Machine-learning estimates, not calculations

[ML-estimated r²SCAN+rVV10] YSi (001)/Sn (110) stack: W_sep = 1.65 J/m²
[ML-estimated r²SCAN+rVV10] cubic C (111)/Ho2O2Se (0001) stack: W_sep = 1.58 J/m²
[ML-estimated r²SCAN+rVV10] KZnF3 (110)/RbYS2 (10-14) stack: W_sep = 0.54 J/m²
[ML-estimated r²SCAN+rVV10] P-62m TaN(10-11) on Fm-3m HfB12(100): W_sep = 3.55 J/m²
[ML-estimated r²SCAN+rVV10] Zn (0001) in contact with M′-fergusonite-structured YTaO4 (−111) (remark: this method failed a lab check: a work of adhesion's change between two substrates): W_sep = 0.47 J/m²
[ML-estimated r²SCAN+rVV10] GeSb2Te4 (0001)/MgPSe3 (0001) stack: W_sep = 0.22 J/m²
[ML-estimated r²SCAN+rVV10] ThCu2P2 (10-11)/Bi2O2S (021) stack: W_sep = 1.48 J/m²
[ML-estimated r²SCAN+rVV10] Zn (0001) in contact with delafossite-structured PtCoO2 (11−20) (remark: this method has passed no lab check, and failed one on pairs that react): W_sep = 2.2 J/m²
[ML-estimated r²SCAN+rVV10] Mo3B2 (110)/TbAs (100) stack: W_sep = 2.72 J/m²
[ML-estimated r²SCAN+rVV10] Fm-3m Ni(100) on I41/amd Mo2N(101): W_sep = 4.82 J/m²
[ML-estimated r²SCAN+rVV10] YGa2 (11-20)/LaPb3 (111) stack: W_sep = 1.59 J/m²
[ML-estimated r²SCAN+rVV10] hexagonal NbN (10-12)/NbRh3 (100) stack: W_sep = 4.62 J/m²
[ML-estimated r²SCAN+rVV10] Fd-3m Bi2Ru2O7(100) on Pnma Sr2Sn(100) (remark: this method failed a lab check: work of separation): W_sep = 2.78 J/m²
[ML-estimated r²SCAN+rVV10] Fm-3m Ir(111) on R-3m LiPb(01-12): W_sep = 2.67 J/m²
[ML-estimated r²SCAN+rVV10] IrSi (011)/Ni2Si (100) stack: W_sep = 3.38 J/m²
[ML-estimated r²SCAN+rVV10] I4/mmm In(101) on R-3m GeSb2Te4(0001) (remark: this method failed a lab check: work of separation): W_sep = 0.48 J/m²